Fe35P22Nb33Zr10 metallic glass by ML-r²SCAN (remark: a learned potential made the glass) → energy of formation ΔEf -0.36 eV/atom
amorphous In65Zr18Si17 oxide by ML-r2SCAN+rVV10 (remark: a learned potential made the glass) → energy of formation ΔEf -2.37 eV/atom
amorphous Al56Fe27Si17 oxynitride with 36% N by ML-r2SCAN+rVV10 (remark: a learned potential made the glass) → energy of formation ΔEf -2.20 eV/atom
amorphous In44Al34Sn22 oxide by ML-r2SCAN+rVV10 (remark: a learned potential made the glass) → energy of formation ΔEf -2.23 eV/atom
amorphous 47Ta2O5–30In2O3–23Nb2O5 (mol%) by ML-r2SCAN+rVV10 (remark: a learned potential made the glass) → energy of formation ΔEf -2.72 eV/atom
a-Si0.84Mg0.16O0.92N0.613 by ML-r2SCAN+rVV10 (remark: a learned potential made the glass) → energy of formation ΔEf -2.13 eV/atom
W53Cu47 metallic glass by ML-r²SCAN (remark: a learned potential made the glass) → energy of formation ΔEf 0.42 eV/atom
amorphous 64TiO2–28ZrO2–8BaO (mol%) by ML-r2SCAN+rVV10 (remark: a learned potential made the glass) → energy of formation ΔEf -3.44 eV/atom
amorphous 65ZnO–15WO3–14GeO2–6TiO2 (mol%) by ML-r2SCAN+rVV10 (remark: a learned potential made the glass) → energy of formation ΔEf -1.89 eV/atom
amorphous Al39La27Sr21Ga13 oxide by ML-r2SCAN+rVV10 (remark: a learned potential made the glass) → energy of formation ΔEf -3.23 eV/atom
amorphous Hf73Ti21La6 oxide by ML-r2SCAN+rVV10 (remark: a learned potential made the glass) → energy of formation ΔEf -3.67 eV/atom
amorphous 80.2ZnO–13In2O3–6.8SnO2 (mol%) by ML-r2SCAN+rVV10 (remark: a learned potential made the glass) → energy of formation ΔEf -1.61 eV/atom
amorphous 56.2B2O3–32.8TiO2–10.9GeO2 (mol%) by ML-r2SCAN+rVV10 (remark: a learned potential made the glass) → energy of formation ΔEf -2.62 eV/atom
amorphous Ge12S59Si29 by ML-r2SCAN+rVV10 (remark: a learned potential made the glass) → energy of formation ΔEf -0.49 eV/atom
amorphous Ta88H12 at 2.414 g/cm³ by ML-r2SCAN+rVV10 (remark: a learned potential made the glass) → energy of formation ΔEf 0.30 eV/atom
amorphous As74Ge14Nb8Al4 oxide by ML-r2SCAN+rVV10 (remark: a learned potential made the glass) → energy of formation ΔEf -1.70 eV/atom